Rough figures, taken from calculations and perturbed at random

alpha-GaN, As on N's site next to Be on Ga's site
functional: approximate HSE06
remark: As_N–Be_Ga can rearrange into a lower defect
binding energy (Fermi level at mid-gap): 0.54 eV

Hf0.5Zr0.5O2 in hafnia's polar orthorhombic form, with Hf and Zr in alternate (001) planes, substitutional Ga on the Hf site as a nearest neighbour of Mg at a site normally held by Hf
functional: approximate HSE06
remark: the host may rearrange around Ga_Hf–Mg_Hf(+1); the host may rearrange around Mg_Hf(+1); a lower state of Mg_Hf(+1) may be missing
energy lowering upon pairing, Ga_Hf(0) + Mg_Hf(+1) → Ga_Hf–Mg_Hf(+1): 1.27 eV

monoclinic HfO2, single La atom replacing Hf paired with Ca at a site normally held by Hf at nearest-neighbour distance
functional: approximate HSE06
binding energy (positive if they attract) (Ca_Hf(-2) + La_Hf(-1) → Ca_Hf–La_Hf(-3)): -0.23 eV

monoclinic ZrO2, nearest-neighbor pair of Sr in place of one Zr atom and C replacing an O atom
functional: approximate HSE06
remark: C_O–Sr_Zr(+4) is lower with its parts further apart; the host may rearrange around C_O–Sr_Zr(+4); C_O–Sr_Zr(+4) may not be converged; C_O(+6) may not be converged
complex binding energy for total charge +4: 2.71 eV